R-3m Ba3P2O8(0001) on I-42d SiO2(101) by ML-r2SCAN+rVV10 (remark: this method failed a lab check) => work of separation 0.4 J/m²
trigonal Sm₂O₂S(0001) with a cubic SiGe(110) overlayer by ML-r2SCAN+rVV10 (remark: this method failed a lab check) => work of separation 1.1 J/m²
Fddd TiSi2(111) on Fm-3m Au(100) by ML-r2SCAN+rVV10 (remark: this method failed a lab check) => work of separation 2.5 J/m²
cubic BeS(110) with an orthorhombic Pd₂B(110) overlayer by ML-r2SCAN+rVV10 (remark: this method failed a lab check) => work of separation 0.8 J/m²
P-4m2 Si3Ge(112) [diamond structure (110)] on P4/nmm ZrSiS(001) by ML-r2SCAN+rVV10 (remark: this method failed a lab check) => work of separation 0.7 J/m²
rhombohedral CsICl₂(101̄1) with a cubic Cu₃NbS₄(110) overlayer by ML-r2SCAN+rVV10 (remark: this method failed a lab check) => work of separation 0.6 J/m²
hexagonal Zr(0001) with a β-Mo₂N(001) overlayer by ML-r2SCAN+rVV10 (remark: this method failed a lab check) => work of separation 4.2 J/m²
orthorhombic InGaN₂(100) [wurtzite (11-20)] with a monoclinic CuAl(001) overlayer by ML-r2SCAN+rVV10 (remark: this method failed a lab check) => work of separation 2.5 J/m²
trigonal Tm₂O₂S(011̄1) with a fcc Au(111) overlayer by ML-r2SCAN+rVV10 (remark: this method failed a lab check) => work of separation 0.9 J/m²
Mn5Si3-type Y₅Si₃(101̄0) with a tetragonal Ba₃In₂O₆(001) overlayer, lattice match 2 by ML-r2SCAN+rVV10 (remark: this method failed a lab check) => work of separation 2.3 J/m²
I4/mmm TiGa3(001) on Fd-3m LaSn2(111) by ML-r2SCAN+rVV10 (remark: this method failed a lab check) => work of separation 2.0 J/m²
hexagonal Hf(0001) with a trigonal MgI₂(011̄1) overlayer by ML-r2SCAN+rVV10 (remark: this method failed a lab check) => work of separation 1.3 J/m²